A fitted model's guesses for real and hypothetical materials (not simulated directly).

At the ML-r²SCAN + SOC level, Rb3Na5Mg5CdH20 [P-1, triclinic] shows a bandgap (r2SCAN, SOC included) of 3.63 eV.
At the ML-r²SCAN + SOC level, SnNb(PO4)3 [R3c, rhombohedral] shows a bandgap (r2SCAN, SOC included) of 3.61 eV.
At the ML-r²SCAN + SOC level, AcI2Cl [Cmcm, orthorhombic] shows a bandgap (r2SCAN, SOC included) of 3.26 eV.
According to ML-r²SCAN + SOC, ErSe2O5F [C2221, orthorhombic] (remark: 4f levels left out) has a bandgap (r2SCAN, SOC included) of 4.28 eV.